Machine-learning estimates, not calculations

## film of Pb(111) on BaAgSb(0001)
estimated r²SCAN+rVV10 results
remark: this method failed a lab check: work of separation
ideal work of separation: 0.76 J/m2

## Ir(001) on YAlO3(100) (orthorhombic perovskite structure)
estimated r²SCAN+rVV10 results
remark: this method failed a lab check: a work of adhesion's change between two substrates
ideal work of separation: 1.57 J/m2

## film of YIr<sub>2</sub>(111) on TaBO<sub>4</sub>(110)
estimated r²SCAN+rVV10 results
remark: this method failed a lab check: work of separation
ideal work of separation: 2.71 J/m2

## film of TiIr<sub>3</sub>(100) on BaZnOS(010)
estimated r²SCAN+rVV10 results
remark: this method failed a lab check: work of separation
ideal work of separation: 1.48 J/m2

## P4/nmm ZrSiS(001) on P6222 NbSi2(10-11)
estimated r²SCAN+rVV10 results
ideal work of separation: 1.27 J/m2

## film of CuAl(001) on BaMoO<sub>3</sub>(110)
estimated r²SCAN+rVV10 results
ideal work of separation: 1.72 J/m2

## Li(110)/Mg-ended cubic perovskite-type KMgF<sub>3</sub>(001)
estimated r²SCAN+rVV10 results
remark: this method failed a lab check: a work of adhesion's change between two substrates
ideal work of separation: 0.59 J/m2

## film of HoAs(100) on Al(110)
estimated r²SCAN+rVV10 results
ideal work of separation: 1.3 J/m2